Surrogate-model predictions

We ran ML-estimated r2SCAN+rVV10 on Fd-3m NdMg2(110) on Pa-3 PtAs2(110) (remark: this method failed a lab check: work of separation) and found that its separation work is 2.84 J m-2.
We ran ML-estimated r2SCAN+rVV10 on Immm Ti₃B₄(001)/Cmcm FeAl₆(100) and found that its separation work is 3.18 J m-2.
When I4₁md NbP(001)/P6/mmm YSi₂(112̄0) is calculated with ML-estimated r2SCAN+rVV10, the separation work is 3.24 J m-2.
We ran ML-estimated r2SCAN+rVV10 on P6/mmm YCo₅(101̄0)/Pmn2₁ Cu₂MgSiSe₄(010) (remark: this method failed a lab check: work of separation) and found that its separation work is 1.49 J m-2.
We ran ML-estimated r2SCAN+rVV10 on Pm3̄m UO₃(110)/P3̄m1 Ba₃MgNb₂O₉(101̄2) and found that its separation work is 1.94 J m-2.
When Pm-3m Mg3NF3(100) on P42/nmc ZrO2(001) is calculated with ML-estimated r2SCAN+rVV10, the separation work is 1.11 J m-2.
We ran ML-estimated r2SCAN+rVV10 on Im-3m K(111) on P-3m1 Sb2Te(0001) and found that its separation work is 0.91 J m-2.
We ran ML-estimated r2SCAN+rVV10 on Fm3̄m Pt(111)/Pm3̄m TbHg(110) and found that its separation work is 4.12 J m-2.
When Pa3̄ PdSb₂(110)/F4̄3m TbNiSb(110) is calculated with ML-estimated r2SCAN+rVV10 (remark: this method failed a lab check: work of separation), the separation work is 1.94 J m-2.
When P6/mmm ZrB2(10-11) on P63/mmc Mg(0001) is calculated with ML-estimated r2SCAN+rVV10, the separation work is 2.14 J m-2.
We ran ML-estimated r2SCAN+rVV10 on I4/mcm Pt₃Ge(101)/Cmcm Hf₃AlN(001) and found that its separation work is 4.45 J m-2.
We ran ML-estimated r2SCAN+rVV10 on Fd3̄m LaMg₂(100)/Fm3̄m TiN(100) and found that its separation work is 1.82 J m-2.
We ran ML-estimated r2SCAN+rVV10 on P3̄m1 SrMg₂N₂(0001)/R3̄m RbTmS₂(0001) and found that its separation work is 0.2 J m-2.
We ran ML-estimated r2SCAN+rVV10 on F4̄3m GaN(110)/Pnnm InS(010) and found that its separation work is 1.78 J m-2.
When P6₃/mmc Ti₂GaC(0001)/Fm3̄m CaS(100) is calculated with ML-estimated r2SCAN+rVV10 (remark: this method failed a lab check: work of separation), the separation work is 1.36 J m-2.
We ran ML-estimated r2SCAN+rVV10 on Fm3̄m Ag(110)/I4̄2m Cu₂HgSiTe₄(103) (remark: this method failed a lab check: work of separation) and found that its separation work is 1.16 J m-2.
We ran ML-estimated r2SCAN+rVV10 on P4/nmm InBi(102)/Fm3̄m Ni(100) and found that its separation work is 2.3 J m-2.
We ran ML-estimated r2SCAN+rVV10 on P6/mmm YCu₅(0001)/R3̄m PtCoO₂(112̄0) and found that its separation work is 3.49 J m-2.
We ran ML-estimated r2SCAN+rVV10 on Pa3̄ PdSb₂(100)/P2₁/c Pt₅Se₄(001) and found that its separation work is 0.96 J m-2.
We ran ML-estimated r2SCAN+rVV10 on Im3̄m Mo(110)/P3₁12 V₆C₅(0001) and found that its separation work is 6.06 J m-2.
When Fm-3m Al(110) on P63/mmc V2AlC(0001) is calculated with ML-estimated r2SCAN+rVV10, the separation work is 3.91 J m-2.
We ran ML-estimated r2SCAN+rVV10 on P63/mmc PtSb(10-10) on Pnma PdGe(101) and found that its separation work is 1.55 J m-2.
We ran ML-estimated r2SCAN+rVV10 on Cmce Ga(111)/P4/mmm CuAu(001) and found that its separation work is 2.74 J m-2.
When Pm3̄m VRh₃(110)/F4̄3m CuCl(110) is calculated with ML-estimated r2SCAN+rVV10 (remark: this method failed a lab check: work of separation), the separation work is 2.45 J m-2.
When P63/mmc CrSb(10-10) on P4/nmm SnO(001) is calculated with ML-estimated r2SCAN+rVV10 (remark: this method failed a lab check: work of separation), the separation work is 0.36 J m-2.
We ran ML-estimated r2SCAN+rVV10 on Cmcm ZrSi₂(021)/Fm3̄m Co₂FeAl(110) and found that its separation work is 3.33 J m-2.
We ran ML-estimated r2SCAN+rVV10 on I4/mmm NbPd3(001) on P-6m2 TaN(10-10) and found that its separation work is 3.25 J m-2.
We ran ML-estimated r2SCAN+rVV10 on C2/m Ni₃Sn₄(001)/Pm3̄m HoRh(110) and found that its separation work is 2.5 J m-2.
We ran ML-estimated r2SCAN+rVV10 on I41/amd WB(112) on Cmcm YGe3(010) and found that its separation work is 2.92 J m-2.
When Pm3̄m FeNi₃(111)/C2/m BiSe₂(100) is calculated with ML-estimated r2SCAN+rVV10 (remark: this method failed a lab check: work of separation), the separation work is 2.35 J m-2.
We ran ML-estimated r2SCAN+rVV10 on Im-3m Fe(100) on P63/mmc C(0001) and found that its separation work is 0.97 J m-2.
We ran ML-estimated r2SCAN+rVV10 on P3̄m1 Ag₂F(011̄1)/P6₃/mmc AgAlO₂(101̄0) (remark: this method failed a lab check: work of separation) and found that its separation work is 1.11 J m-2.